Values estimated by a neural network for possibly hypothetical materials (not simulated directly):

We ran ML-r2SCAN+rVV10 on Ba₂S₃(131) (C2/m) and found that its ionization potential (IP) is 4.4 eV. When a (11-23)-oriented surface of lithium scandium oxide (LiScO₂) (R-3m) is calculated with ML-DFT-r2SCAN, the ionization potential (IP) is 5.4 eV. When the (0001) surface of NiSiO3 (R-3) is calculated with ML-r2SCAN+U, the ionization potential (IP) is 5.4 eV. When a (101)-oriented surface of uranyl selenate (UO₂(SeO₄)) (P2₁/c) is calculated with ML-r2SCAN+rVV10, the ionization potential (IP) is 8.7 eV. When Pd₁₀Fe₄Tl₆O₃₅(100) (Pna2₁) is calculated with ML-DFT-r2SCAN, the ionization potential (IP) is 6.3 eV. We ran ML-DFT-r2SCAN on SnAlGaHgAs₄(102) (P-42₁m) and found that its ionization potential (IP) is 5.2 eV. When ordered Sr₀.₆Ca₀.₄O(101) (P4/nmm) is calculated with ML-DFT-r2SCAN, the ionization potential (IP) is 3.7 eV. When the (201) surface of BaS (P213) is calculated with ML-r2SCAN+rVV10, the ionization potential (IP) is 4.1 eV. When the (0001) surface of Pd2HfO6 (P-3m1) is calculated with ML-DFT-r2SCAN, the ionization potential (IP) is 8.0 eV. We ran ML-DFT-r2SCAN on Ge₂SiO₆(001) (C2/m) and found that its ionization potential (IP) is 8.1 eV. When CuY₃GeSe₇(10-10) (P6₃) is calculated with ML-r2SCAN+rVV10, the ionization potential (IP) is 5.6 eV. We ran ML-r2SCAN+rVV10 on EuTlPS₄(001) (Pnma) and found that its ionization potential (IP) is 3.5 eV. When the (101) surface of TbErAg2Se4 (Cmm2) is calculated with ML-DFT-r2SCAN (remark: 4f levels left out), the ionization potential (IP) is 5.3 eV. We ran ML-r2SCAN+rVV10 on AsOBr₃(010) (Pnma) and found that its ionization potential (IP) is 7.2 eV. We ran ML-DFT-r2SCAN on KTa₃O₁₂Te₂(111) (Pbcm) and found that its ionization potential (IP) is 6.3 eV. When TbTlS₂(0001) (R-3m) is calculated with ML-r2SCAN+rVV10 (remark: 4f levels left out), the ionization potential (IP) is 4.6 eV. We ran ML-r2SCAN+rVV10 on GeSb₂S₄(001) (C2/m) and found that its ionization potential (IP) is 5.3 eV. We ran ML-r2SCAN+rVV10 on Ag₂CaGeSe₄(001) (P-42m) and found that its ionization potential (IP) is 5.5 eV. When a (100)-oriented surface of lanthanum orthochromite (LaCrO₃) (Iba2) is calculated with ML-r2SCAN+U, the ionization potential (IP) is 4.9 eV. When Ta₂Hf₂Co₃O₁₂(100) (P2/c) is calculated with ML-r2SCAN+U, the ionization potential (IP) is 5.6 eV. When Ga₄SiSe₄(102) (I-4) is calculated with ML-DFT-r2SCAN, the ionization potential (IP) is 5.6 eV. We ran ML-r2SCAN+rVV10 on ordered HfSn₁.₂Ge₀.₈O₆(10-10) (R32) and found that its ionization potential (IP) is 7.3 eV. When the (11-20) surface of BeAlSbSe (R3m) is calculated with ML-DFT-r2SCAN, the ionization potential (IP) is 5.2 eV. We ran ML-r2SCAN+rVV10 on PtO₅Se(100) (P-1) and found that its ionization potential (IP) is 7.9 eV.